Estimated by a model fitted to DFT

Formula	Symmetry	Case	Method	Result
cubic Y2O3	Ia-3	C on Y's site next to Mn on Y's site	ML-DFT-HSE06	pair binding energy for ($\mathrm{C_{Y}}$–$\mathrm{Mn_{Y}}$)$^{•}$ from $\mathrm{C_{Y}}^{•}$ + $\mathrm{Mn_{Y}}^{×}$ (energy cost of separating the pair) 0.98 eV
GaN	-	($\mathrm{Mg_{Ga}}$–$\mathrm{W_{Ga}}$) defect complex	estimated DFT-HSE06	pair binding energy for ($\mathrm{Mg_{Ga}}$–$\mathrm{W_{Ga}}$)$^{•}$ from $\mathrm{Mg_{Ga}}$′ + $\mathrm{W_{Ga}}^{••}$ (energy cost of separating the pair) 0.99 eV
monoclinic ZrHfO$_{4}$	Pc	($\mathrm{Ge_{Zr}}$–$\mathrm{V_{O}}$) defect complex, an ordered alloy	ML-predicted DFT-HSE06	pair binding energy for Fermi level at the host's own trapped hole's level (energy cost of separating the pair) 0.58 eV
cuprite (Cu$_{2}$O)	-	($\mathrm{Br_{O}}$–$\mathrm{Na_{Cu}}$) defect complex	ML-DFT-HSE06	pair binding energy for ($\mathrm{Br_{O}}$–$\mathrm{Na_{Cu}}$)′ from $\mathrm{Br_{O}}$′ + $\mathrm{Na_{Cu}}^{×}$ (energy cost of separating the pair) 0.06 eV
monoclinic HfO2	P21/c	N on O's site next to interstitial Be	ML-predicted DFT-HSE06	pair binding energy for neutral pair from neutral constituents (energy cost of separating the pair) 3.01 eV
corundum (Al$_{2}$O$_{3}$)	-	($\mathrm{Sn_{Al}}$–$\mathrm{V_{Al}}$) defect complex	ML-DFT-HSE06	pair binding energy for ($\mathrm{Sn_{Al}}$–$\mathrm{V_{Al}}$)$^{••}$ from $\mathrm{Sn_{Al}}^{•}$ + $\mathrm{V_{Al}}^{•}$ (energy cost of separating the pair) 0.25 eV
4H-SiC	-	($\mathrm{N_{Si}}$–$\mathrm{P_{Si}}$) defect complex	ML-predicted DFT-HSE06	pair binding energy for ($\mathrm{N_{Si}}$–$\mathrm{P_{Si}}$)$^{•}$ from $\mathrm{N_{Si}}^{×}$ + $\mathrm{P_{Si}}^{•}$ (energy cost of separating the pair) 0.3 eV
BN	F-43m	La on B's site next to interstitial Cr	estimated DFT-HSE06	pair binding energy for ($\mathrm{La_{B}}$–$\mathrm{Cr_{i}}$)$^{•}$ from $\mathrm{La_{B}}^{×}$ + $\mathrm{Cr_{i}}^{•}$ (energy cost of separating the pair) 0.76 eV
tetragonal ZrSiO$_{4}$	I4$_{1}$/amd	($\mathrm{In_{Si}}$–$\mathrm{Mg_{Zr}}$) defect complex	surrogate DFT-HSE06	pair binding energy for E$_{F}$ = E$_{v}$ + E$_{g}$/2 (energy cost of separating the pair) -0.59 eV
beta-Ga$_{2}$O$_{3}$	-	($\mathrm{Ge_{Ga}}$–$\mathrm{Ta_{Ga}}$) defect complex	ML-predicted DFT-HSE06	pair binding energy for neutral pair from neutral constituents (energy cost of separating the pair) 0.04 eV
alpha-quartz SiO$_{2}$	P3$_{2}$21	($\mathrm{Al_{Si}}$–$\mathrm{Zn_{Si}}$) defect complex	ML-predicted DFT-HSE06	pair binding energy for n-type limit, E$_{F}$ = E$_{c}$ (energy cost of separating the pair) -2.07 eV
α-quartz GeO$_{2}$	-	($\mathrm{Hf_{Ge}}$–$\mathrm{Cl_{i}}$) defect complex	estimated DFT-HSE06	pair binding energy for ($\mathrm{Hf_{Ge}}$–$\mathrm{Cl_{i}}$)$^{•}$ from $\mathrm{Hf_{Ge}}^{×}$ + $\mathrm{Cl_{i}}^{•}$ (energy cost of separating the pair) 0.6 eV